Machine-learning estimates, not calculations

Q: What does ML-estimated r2SCAN+rVV10 give for hexagonal PtSn(10-10)/rhombohedral RbSmO2(10-11) (remark: this method failed a lab check: work of separation)?
A: The ideal work of separation is 0.9 J/m^2.

Q: What does ML-estimated r2SCAN+rVV10 give for Im-3m W(110) on Cmcm La3TaO7(001) (remark: this method failed a lab check: work of separation)?
A: The ideal work of separation is 1.76 J/m^2.

Q: What does ML-estimated r2SCAN+rVV10 give for orthorhombic TiGe2(111)/tetragonal Sn(100)?
A: The ideal work of separation is 1.12 J/m^2.

Task: estimate the ML-estimated r2SCAN+rVV10 result for Cmcm AgCuS(100) on P42/mnm SnO2(110).
Answer: ideal work of separation 0.85 J/m^2

Q: What does ML-estimated r2SCAN+rVV10 give for Al(111) on top of MgAl2O4(001) (remark: this method failed a lab check: a work of adhesion's change between two substrates)?
A: The ideal work of separation is 0.48 J/m^2.

Q: What does ML-estimated r2SCAN+rVV10 give for tetragonal WSi2(001)/hexagonal WC(10-10)?
A: The ideal work of separation is 3.56 J/m^2.

Task: estimate the ML-estimated r2SCAN+rVV10 result for orthorhombic Cs2Se3(110)/monoclinic LaNbO4(22-1).
Answer: ideal work of separation 0.62 J/m^2

Q: What does ML-estimated r2SCAN+rVV10 give for tetragonal Ni2B(211)/tetragonal MgF2(110) (remark: this method failed a lab check: work of separation)?
A: The ideal work of separation is 0.78 J/m^2.